Within ML-r²SCAN with HSE06 band edges, a N_{O} center in ZnAgPO4 (P21/c) (remark: further charges may be stable) is found to have a (0/1-) level relative to the valence band maximum of 2.1 eV.

Within ML-DFT-HSE06, an Ir_{Al} center in ordered Ga0.5Al0.5F3 (R-3) (remark: further charges may be stable) is found to have a (0/1-) level relative to the valence band maximum of 7.1 eV.

A N_{Te} center in ZnCuAgSiTe4 (I-4) was studied in ML-r²SCAN+rVV10 with HSE06 band edges (remark: further charges may be stable), where its (0/1-) level relative to the valence band maximum equals 0.0 eV.

Within ML-DD-RSH-CAM, a Sn_{Zn} center in Sn3Zn10O13 (P-3m1) (remark: further charges may be stable) is found to have a (0/1-) level relative to the valence band maximum of 3.1 eV.

A Sb_{Te} center in In2Zn3Te6 (R3) was studied in ML-r²SCAN with HSE06 band edges (remark: further charges may be stable), where its (0/1-) level relative to the valence band maximum equals 0.3 eV.

A F_{i} center in GdRbCs2F6 (P21/c) was studied in ML-DD-RSH-CAM (remark: further charges may be stable), where its (0/1-) level relative to the valence band maximum equals 4.3 eV.

Within ML-DFT-HSE06, an Au_{Ge} center in Ca2GeO4 (I4/mmm) (remark: further charges may be stable) is found to have a (0/1-) level relative to the valence band maximum of 1.9 eV.

An At_{V} center in V2O5 (Pmmn) was studied in ML-DFT-HSE06 (remark: further charges may be stable), where its (0/1-) level relative to the valence band maximum equals 2.5 eV.

An As_{S} center in ordered WSe0.5S1.5 (Pm) was studied in ML-r²SCAN+rVV10 with HSE06 band edges (remark: further charges may be stable), where its (0/1-) level relative to the valence band maximum equals 0.0 eV.

Within ML-DFT-HSE06, C on P's site in InSiP3 (Pnma) (remark: further charges may be stable) is found to have a (0/1-) level relative to the valence band maximum of 0.0 eV.

Within ML-r²SCAN+rVV10 with HSE06 band edges, an O_{Sb} center in Sb2Te3 (R-3m) (remark: further charges may be stable) is found to have a (0/1-) level relative to the valence band maximum of 0.0 eV.

O vacancy in La2Bi4O9 (P-1) was studied in ML-r²SCAN with HSE06 band edges (remark: further charges may be stable), where its (0/1-) level relative to the valence band maximum equals 2.9 eV.